1. ScRuPtIn in F-43m, (111) surface: an ML model of the study of adsorption in HSE06+D4 (starting from r2SCAN's structures) HSE06+D4 adsorption energy of hydrogen -1.0 eV
2. C26H22Ag2F14O4S2 in P-1, No. 2: ML-r2SCAN+rVV10 electron band mass 5 m_0
3. Cd5SeS4 in R3m, interstitial Se, in the growth that favours it most: ML-r2SCAN+rVV10 with HSE06 band edges (remark: further charges may be stable) formation energy with the Fermi level at midgap 1.7 eV
4. Zn3AuSrGe in P-6m2, No. 187: ML-r2SCAN, from the Fermi surface average unscreened plasma frequency 5.1 eV
5. Zn3V4Be3O16 in R-3m, No. 166: ML-r2SCAN+rVV10 static relative permittivity 10
6. Mo3SrO10 in P21/c, No. 14, (100) slab: ML-r2SCAN ionization energy 7.9 eV
7. W21Mo7Nb36 in P321, No. 150, (01-11) slab: ML-r2SCAN E_surf 3.1 J/m^2
8. (VO)2(PO4)2·Ag2O in P-1, No. 2: ML-r2SCAN+U+rVV10 formation energy from the elements -2.0 eV atom⁻¹
9. Nb(110) on YF3(010) (β-YF3 structure): ML-r2SCAN+rVV10 with HSE06 band edges electron barrier height 3.3 eV
10. MgSnGe3Au3 in P63mc, No. 186: ML-r2SCAN predicted energy band gap 0.0 eV
11. Al2Mg2MnP4 in I-42m, No. 121: ML-r2SCAN+rVV10 predicted energy band gap 1.2 eV
12. amorphous Si79In13Ca8 oxide: ML-r2SCAN (remark: a learned potential made the glass) static relative permittivity 5.6
13. non-crystalline Si28.6Y3.5Mg2.8O65.2: an ML model of a learned potential density 2.5 g/cm3
14. Li2CaPbF8 in I-4: ML-r2SCAN rigidity modulus 25 GPa
15. bilayer Ca2CuO2Br2: ML-r2SCAN+rVV10 (remark: this method failed a lab check) work of adhesion 0.27 J/m^2
16. Cs3P2Cl9 in P-3m1, No. 164, T = 300 K: ML-r2SCAN+rVV10 phonon thermal conductivity of the isotopically pure crystal 0.6 W m⁻¹ K⁻¹